Estimates, from a fitted model

Columns: ML-estimated static dielectric constant; ML-estimated tensile modulus [GPa]
Ca4NdBi3O10: 21.7 90
CeGaO3: 23.8 209
YLuO3: 16.9 201
NaTm(SO4)2: 7.4 72
Pb2MnSi2O7: 15.4 91
Sr2CaSi2O7: 9.5 118
Cl3N: 3.88 11.4
Gd12TiO20: 17.3 167
Zr0.9603Hf0.0097Se2: 39.5 57
Ba2Ti2CuSnS9: 17.6 56
LaAlCaO4 (R-3m): 20.0 211
Er4Zn3BPS13: 12.6 78
LiNb3ZnO9: 26.7 155
K0.03Na1.97PdF4: 5.2 56
LiTi2BO6: 24.3 169
BaSb2W4O16: 22.5 76